Surrogate-model predictions

| Compound | Space group | Case | Functional | Result |
|---|---|---|---|---|
| monoclinic ZrO2 | P21/c | B on Zr's site next to Mg on Zr's site | ML-predicted DFT-HSE06 | binding energy of the complex for B_Zr^{×} + Mg_Zr^{×} -> (B_Zr-Mg_Zr)^{×} (isolated defects minus complex) 1.28 eV |
| monoclinic HfO2 | - | nitrogen substituting for oxygen complexed with beryllium in an interstitial position | ML-DFT-HSE06 | binding energy of the complex for n-type limit, EF = Ec (isolated defects minus complex) -0.07 eV |
| 3C-SiC | - | nitrogen substituting for carbon complexed with palladium substituting for carbon | estimated DFT-HSE06 | binding energy of the complex for n-type limit, EF = Ec (isolated defects minus complex) 1.1 eV |
| alpha-quartz SiO2 | - | gallium substituting for silicon complexed with hydrogen in an interstitial position | ML-DFT-HSE06 | binding energy of the complex for Ga_Si′ + H_i′ -> (Ga_Si-H_i)′′ (isolated defects minus complex) -0.81 eV |